Q: What does ML-r2SCAN meta-GGA give for the Pd_Ni–Ni_Pd double antisite in CuNiPd4 in P4/mmm (charge: 0)?
A: The energy to exchange two nearby atoms is 0.12 eV.

Task: estimate the ML-r2SCAN meta-GGA result for Ba and Te on each other's sites in Ba3NTe in P63/mmc (charge: 0).
Answer: energy to exchange two nearby atoms 4.45 eV

Q: What does ML-r2SCAN meta-GGA give for the Ag_Zn–Zn_Ag double antisite in Ag2SiTe4Zn in Pc (charge: 0)?
A: The energy to exchange two nearby atoms is 0.25 eV.

Task: estimate the ML-r2SCAN meta-GGA result for the C_Nb–Nb_C double antisite in C4Nb3W in Pm-3m (charge: 0).
Answer: energy to exchange two nearby atoms 12.19 eV